Estimated by a model fitted to DFT

Task: estimate the surrogate r2SCAN meta-GGA result for vanadium interstitial migration in bixbyite Y2O3 (q=0).
Answer: migration barrier 1.77 eV

Task: estimate the ML-estimated HSE06 hybrid DFT result for C on O's site next to Mg on Si's site in Si2N2O [Cmc21] (remark: shallow levels aren't counted).
Answer: (4−/3−) level relative to the valence band maximum 5.12 eV

Task: estimate the surrogate HSE06 hybrid DFT result for the Te_N–V_Al complex in AlN (remark: shallow levels aren't counted).
Answer: (2−/0) level relative to the valence band maximum 3.04 eV

Q: What does ML-estimated HSE06 hybrid DFT give for the Hf_Al–Zr_Al complex in theta-Al2O3 (remark: shallow levels aren't counted)?
A: The (0/+) level relative to the valence band maximum is 4.88 eV.

Q: What does ML-predicted HSE06 hybrid DFT give for the P_Si–Si_i complex in zinc-blende SiGe (ordered mixed crystal)?
A: The E_b (P_Si⁺ + Si_i⁰ + e⁻ ⇌ (P_Si–Si_i)⁰, > 0 is attractive) is 0.62 eV.

Q: What does ML-HSE06 hybrid DFT give for the Re_Zr–O_i complex in baddeleyite (ZrO2) (remark: shallow levels aren't counted)?
A: The (0/+) level relative to the valence band maximum is 2.44 eV.

Task: estimate the ML-HSE06 hybrid DFT result for the Se_N–N_i complex in GaN.
Answer: E_b (Se_N⁺ + N_i⁺ ⇌ (Se_N–N_i)²⁺, > 0 is attractive) -1.78 eV

Task: estimate the estimated HSE06 hybrid DFT result for Fe on Si's site next to interstitial Na in α-quartz SiO2 [P3221].
Answer: E_b (E_F at midgap, > 0 is attractive) 1.26 eV

Q: What does estimated r2SCAN meta-GGA give for Re interstitial migration in ordered crystalline InGaZnO4 (q=+3)?
A: The migration barrier is 1.15 eV.

Task: estimate the estimated HSE06 hybrid DFT result for the B_Ga–Si_O complex in β-Ga2O3 [C2/m] (remark: shallow levels aren't counted).
Answer: (2+/4+) level relative to the valence band maximum 2.27 eV

Q: What does estimated r2SCAN meta-GGA give for Zn-vacancy-assisted migration of Zn-site B in ZnO (q=-1)?
A: The migration barrier is 1.97 eV.

Q: What does estimated HSE06 hybrid DFT give for the Ni_Ge–Te_O complex in rutile GeO2 [P42/mnm] (remark: shallow levels aren't counted)?
A: The (−/0) level relative to the valence band maximum is 2.18 eV.

Task: estimate the estimated HSE06 hybrid DFT result for As on B's site next to interstitial Li in BN [F-43m].
Answer: E_b (neutral defects, > 0 is attractive) 1.91 eV

Q: What does ML-predicted HSE06 hybrid DFT give for As interstitial migration in rhombohedral LaAlO3 (q=+3)?
A: The migration barrier is 2.03 eV.

Q: What does estimated r2SCAN meta-GGA give for Ge interstitial migration in ZnTe (q=+2)?
A: The migration barrier is 0.89 eV.

Q: What does surrogate HSE06 hybrid DFT give for the S_C–Co_i complex in 4H-SiC [P63mc] (remark: shallow levels aren't counted)?
A: The (+/2+) level relative to the valence band maximum is 1.55 eV.

Task: estimate the ML-r2SCAN meta-GGA result for O-vacancy-assisted migration of O-site P in monoclinic HfO2 (q=-1).
Answer: migration barrier 3.12 eV

Q: What does surrogate r2SCAN meta-GGA give for Cu interstitial migration in bixbyite Sc2O3 (q=+2)?
A: The migration barrier is 1.15 eV.

Q: What does surrogate r2SCAN meta-GGA give for N interstitial migration in hcp Co?
A: The migration barrier is 1.17 eV.

Task: estimate the surrogate HSE06 hybrid DFT result for the N_Si–Na_Si complex in Si (remark: shallow levels aren't counted).
Answer: (0/+) level relative to the valence band maximum 0.06 eV

Task: estimate the ML-predicted HSE06 hybrid DFT result for the As_O–Ba_Mg complex in MgO (remark: shallow levels aren't counted).
Answer: (4+/5+) level relative to the valence band maximum 0.4 eV

Q: What does surrogate HSE06 hybrid DFT give for the Si_Ga–Cr_i complex in GaP?
A: The E_b (Si_Ga⁺ + Cr_i⁻ ⇌ (Si_Ga–Cr_i)⁰, > 0 is attractive) is 0.62 eV.

Task: estimate the ML-predicted HSE06 hybrid DFT result for the Zn_In–Cr_i complex in c-In2O3.
Answer: E_b (Zn_In⁻ + Cr_i²⁺ ⇌ (Zn_In–Cr_i)⁺, > 0 is attractive) 1.6 eV

Q: What does estimated HSE06 hybrid DFT give for the Fe_Zr–Mg_Hf complex in HfZrO4 [Pc] (ordered mixed crystal) (remark: shallow levels aren't counted)?
A: The (3−/2−) level relative to the valence band maximum is 1.59 eV.

Q: What does surrogate r2SCAN meta-GGA give for Zr migration by the interstitial mechanism in InP [F-43m] (zinc-blende, charge +1)?
A: The migration barrier is 1.6 eV.

Q: What does estimated r2SCAN meta-GGA give for Mo interstitial migration in bulk 2H-WSe2 (q=+2)?
A: The migration barrier is 1.46 eV.

Q: What does estimated HSE06 hybrid DFT give for the N_Ge–K_i complex in Ge?
A: The E_b (neutral defects, > 0 is attractive) is 1.39 eV.

Task: estimate the ML-estimated HSE06 hybrid DFT result for the C_Sn–F_i complex in rutile SnO2 (remark: shallow levels aren't counted).
Answer: (−/0) level's depth below the conduction band minimum 1.19 eV

Task: estimate the ML-estimated HSE06 hybrid DFT result for the Mo_Ga–H_i complex in GaSb.
Answer: E_b (Mo_Ga⁰ + H_i⁺ ⇌ (Mo_Ga–H_i)⁺, > 0 is attractive) 0.37 eV

Q: What does ML-r2SCAN meta-GGA give for Sb interstitial migration in rutile TiO2 (q=+3)?
A: The migration barrier is 1.5 eV.

Q: What does ML-r2SCAN meta-GGA give for As interstitial migration in garnet Y3Al5O12 (q=-1)?
A: The migration barrier is 0.64 eV.

Q: What does ML-predicted HSE06 hybrid DFT give for the F_O–P_O complex in Cu2O [Pn-3m] (remark: shallow levels aren't counted)?
A: The (2−/−) level relative to the valence band maximum is 1.36 eV.